Machine-learning estimates, not calculations

Crystal	Symmetry	System	Theory	Remark	Result
2H-WSe2	P63/mmc	potassium interstitial beside a beryllium atom at an interstitial site	ML-predicted HSE06	shallow levels aren't counted	transition level above valence band (+3/+2) 0.56 eV
Si-I	-	Cr interstitial in the first coordination shell of a single O atom replacing Si	ML-estimated HSE06	shallow levels aren't counted	thermodynamic +1/0 level above the valence band 0.33 eV
YOF	R-3m	iron hopping via vacancies, rhombohedral, on Y's site, paired with a vacancy of Y, charge -3	surrogate r2SCAN	-	migration enthalpy 2.86 eV
sphalerite ZnTe	-	Lu_Zn-Ti_Zn pair	ML-predicted HSE06	-	pair binding energy at total charge +1 0.2 eV